Crystal & Theory & Remark & Predicted Tauc gap [eV] \\
\hline
amorphous HfZrTiLaOx (Hf:Zr:Ti:La = 33:29:25:13) & ML-r²SCAN with HSE06's shift & a learned potential made the glass; this method failed a lab check & 4.46 \\
amorphous In–Ge–As–Se (6 at.% In, 13 at.% Ge, 25 at.% As and 56 at.% Se) & ML-r²SCAN with HSE06's shift & a learned potential made the glass; this method failed a lab check & 1.51 \\
amorphous AlTiWOx (Al:Ti:W = 48:47:5) & ML-r²SCAN with HSE06's shift & a learned potential made the glass; this method failed a lab check & 4.12 \\
amorphous Ge–As–Te (52 at.% Ge, 9 at.% As and 39 at.% Te) & ML-r²SCAN with HSE06's shift & a learned potential made the glass; this method failed a lab check & 0.34 \\
amorphous PbAlZrOx (Pb:Al:Zr = 47:41:12) & ML-r²SCAN with HSE06's shift & a learned potential made the glass; this method failed a lab check & 3.28 \\
amorphous TaSiSrOx (Ta:Si:Sr = 48:45:7) & ML-r²SCAN with HSE06's shift & a learned potential made the glass; this method failed a lab check & 5.04 \\
amorphous SiGeMgOx (Si:Ge:Mg = 69:25:6) & ML-r²SCAN with HSE06's shift & a learned potential made the glass; this method failed a lab check & 5.69 \\
amorphous Si-Zr-O-N (cation ratio Si:Zr = 92:8, N/(N+O) = 0.67) & ML-r²SCAN with HSE06's shift & a learned potential made the glass; this method failed a lab check & 3.76 \\
amorphous ZrHfSrLaOx (Zr:Hf:Sr:La = 62:15:13:10) & ML-r²SCAN with HSE06's shift & a learned potential made the glass; this method failed a lab check & 5.24 \\
amorphous Ba–Sb–Se (13 at.% Ba, 40 at.% Sb and 47 at.% Se) & ML-r²SCAN with HSE06's shift & a learned potential made the glass; this method failed a lab check & 1.25 \\
amorphous Si60Al30P10 oxide & ML-r²SCAN with HSE06's shift & a learned potential made the glass; this method failed a lab check & 6.88 \\
amorphous Si-Ba-Sr-O-N (cation ratio Si:Ba:Sr = 68:24:8, N/(N+O) = 0.35) & ML-r²SCAN with HSE06's shift & a learned potential made the glass; this method failed a lab check & 4.80 \\
amorphous Hf81Zr19 oxynitride with 41% N & ML-r²SCAN with HSE06's shift & a learned potential made the glass; this method failed a lab check & 3.30 \\
amorphous Nb71Mg29 oxide & ML-r²SCAN with HSE06's shift & a learned potential made the glass; this method failed a lab check & 4.31 \\
amorphous SiPYOx (Si:P:Y = 63:28:9) & ML-r²SCAN with HSE06's shift & a learned potential made the glass; this method failed a lab check & 7.07 \\
amorphous TeBaZrOx (Te:Ba:Zr = 64:26:10) & ML-r²SCAN with HSE06's shift & a learned potential made the glass; this method failed a lab check & 3.79 \\
amorphous Sb29S63Te8 & ML-r²SCAN with HSE06's shift & a learned potential made the glass; this method failed a lab check & 1.45 \\
amorphous TaTiOx (Ta:Ti = 85:15) & ML-r²SCAN with HSE06's shift & a learned potential made the glass; this method failed a lab check & 4.48 \\
amorphous SiBaPAlOx (Si:Ba:P:Al = 83:8:5:4) & ML-r²SCAN with HSE06's shift & a learned potential made the glass; this method failed a lab check & 6.97 \\
amorphous P55Zr24Hf12Sb9 oxide & ML-r²SCAN with HSE06's shift & a learned potential made the glass; this method failed a lab check & 5.48 \\
amorphous Si44N43Mg13 oxide & ML-r²SCAN with HSE06's shift & a learned potential made the glass; this method failed a lab check & 4.93 \\
amorphous MgSiYOx (Mg:Si:Y = 53:43:4) & ML-r²SCAN with HSE06's shift & a learned potential made the glass; this method failed a lab check & 5.84 \\
amorphous AlSiOx (Al:Si = 92:8) & ML-r²SCAN with HSE06's shift & a learned potential made the glass; this method failed a lab check & 5.65 \\
amorphous Si-Hf-O-N (cation ratio Si:Hf = 70:30, N/(N+O) = 0.39) & ML-r²SCAN with HSE06's shift & a learned potential made the glass; this method failed a lab check & 4.30 \\
amorphous NbTaWOx (Nb:Ta:W = 64:32:4) & ML-r²SCAN with HSE06's shift & a learned potential made the glass; this method failed a lab check & 4.17 \\
amorphous Ga24As28Se23Ta25 & ML-r²SCAN with HSE06's shift & a learned potential made the glass; this method failed a lab check & 1.71 \\
amorphous Al77Te19B4 oxynitride with 14% N & ML-r²SCAN with HSE06's shift & a learned potential made the glass; this method failed a lab check & 4.07 \\
amorphous Al69Ca31 oxide & ML-r²SCAN with HSE06's shift & a learned potential made the glass; this method failed a lab check & 5.47 \\
amorphous Ni63Ga32Sr5 oxide & ML-r²SCAN with HSE06's shift & a learned potential made the glass; this method failed a lab check & 3.59 \\
amorphous ZnGeWInOx (Zn:Ge:W:In = 46:26:23:5) & ML-r²SCAN with HSE06's shift & a learned potential made the glass; this method failed a lab check & 4.09 \\
amorphous Ge–Te–S (24 at.% Ge, 57 at.% Te and 19 at.% S) & ML-r²SCAN with HSE06's shift & a learned potential made the glass; this method failed a lab check & 0.74 \\
amorphous HfNaOx (Hf:Na = 72:28) & ML-r²SCAN with HSE06's shift & a learned potential made the glass; this method failed a lab check & 5.52 \\